At the ML-r2SCAN+rVV10 level, amorphous Nb83Ba17 oxynitride with 68% N (remark: a learned potential made the glass) shows a formation energy per atom of -1.79 eV atom⁻¹. According to ML-r2SCAN+rVV10, amorphous Ti50Ni20H30 (at.%, 2.407 g/cm3) (remark: a learned potential made the glass) has a formation energy per atom of -0.19 eV atom⁻¹. According to ML-r2SCAN+rVV10, amorphous In31Zn29Ga24W16 oxide (remark: a learned potential made the glass) has a formation energy per atom of -1.89 eV atom⁻¹. According to ML-r2SCAN, amorphous Co40Y16B44 (remark: a learned potential made the glass) has a formation energy per atom of -0.19 eV atom⁻¹. At the ML-r2SCAN+rVV10 level, amorphous As52S39Se9 (remark: a learned potential made the glass) shows a formation energy per atom of -0.02 eV atom⁻¹. According to ML-r2SCAN+rVV10, amorphous Si0.71Te0.17B0.12O0.93N0.673 (remark: a learned potential made the glass) has a formation energy per atom of -1.83 eV atom⁻¹. According to ML-r2SCAN, amorphous Fe45B19Ni36 (remark: a learned potential made the glass) has a formation energy per atom of -0.01 eV atom⁻¹. At the ML-r2SCAN+rVV10 level, amorphous 48TiO2·37HfO2·15SrO (remark: a learned potential made the glass) shows a formation energy per atom of -3.51 eV atom⁻¹. At the ML-r2SCAN+rVV10 level, amorphous 45.9TiO2·44.8HfO2·9.3Sc2O3 (remark: a learned potential made the glass) shows a formation energy per atom of -3.57 eV atom⁻¹. According to ML-r2SCAN+rVV10, amorphous Ti19Ge30Si51 (remark: a learned potential made the glass) has a formation energy per atom of 0.05 eV atom⁻¹. At the ML-r2SCAN level, Fe50W19B31 glass (remark: a learned potential made the glass) shows a formation energy per atom of 0.05 eV atom⁻¹. According to ML-r2SCAN+rVV10, amorphous Si84P10Li6 oxide (remark: a learned potential made the glass) has a formation energy per atom of -2.88 eV atom⁻¹. According to ML-r2SCAN+rVV10, amorphous Ni63Ba15Zr22 at 2.035 g/cm³ (remark: a learned potential made the glass) has a formation energy per atom of -0.06 eV atom⁻¹. According to ML-r2SCAN+rVV10, amorphous As23Ge29Sb17Te31 (remark: a learned potential made the glass) has a formation energy per atom of 0.09 eV atom⁻¹. At the ML-r2SCAN+rVV10 level, amorphous Zn78P22 oxide (remark: a learned potential made the glass) shows a formation energy per atom of -1.93 eV atom⁻¹. At the ML-r2SCAN+rVV10 level, amorphous Sn56W23Zr21 oxide (remark: a learned potential made the glass) shows a formation energy per atom of -2.24 eV atom⁻¹.